Values estimated by a neural network for possibly hypothetical materials.

Formula & Functional & Remark & Ideal work of separation with unrelaxed surfaces [J m-2] \\
\hline
amorphous HfSiO4–largely disordered IrTi interface, with 2 interfacial O atoms per nm² & ML-r²SCAN & a learned potential made the glass & 2.8 \\
AlSr3 on amorphous Al2O3 & ML-r²SCAN & a learned potential made the glass & 2.4 \\
amorphous SiO2–Y3Ni interface & ML-r²SCAN & a learned potential made the glass & 3.3 \\
amorphous Al2O3–BiTi interface & ML-r²SCAN & a learned potential made the glass & 0.5 \\
amorphous HfSiO4–crystalline MoWC2 interface & ML-r²SCAN & a learned potential made the glass & 0.8 \\
amorphous ZrO2–largely disordered Pb3Re interface & ML-r²SCAN & a learned potential made the glass & 0.4 \\
amorphous ZrO2–GaSi3 interface & ML-r²SCAN & a learned potential made the glass & 1.8 \\
largely disordered Hf3Pt on amorphous ZrO2 & ML-r²SCAN & a learned potential made the glass & 4.6 \\